# ML estimates for possibly hypothetical materials

Crystal; Space group; System; Theory; Remark; Result
SnHfSe3; No. 62; -; ML-r²SCAN+rVV10; -; magnetic moment 0.000 μB/atom
Rb4HfO6; No. 167; -; ML-r²SCAN+U; -; E_ZPE 45.0 meV per atom
cubic KZnF3 (100)/tetragonal ThOS (001) interface; -; -; ML-r²SCAN+rVV10 with HSE06 band edges; -; conduction band lineup (film measured from the substrate) 2.86 eV
Na2PF5; No. 19; -; ML-r²SCAN; -; highest shear-mode piezoelectric charge coefficient 11.1 pC/N
Zr2N2Se; No. 194; substitutional Al impurity at the Zr site (AlZr), defect formation energy minimized over growth conditions; ML-r²SCAN with HSE06 band edges; further charges may be stable; E_f(q = -1, EF = E_VBM) 2.66 eV
Cs2MnCd2Se4; No. 1; -; ML-r²SCAN+rVV10; -; mh* along c 4.2 m0
Pt5C2; No. 15; -; ML-r²SCAN; -; magnetic moment 0.000 μB/atom
Eu2PtSi2O7; P-421m; -; ML-r²SCAN+U; -; elastic stiffness constant C12 90 GPa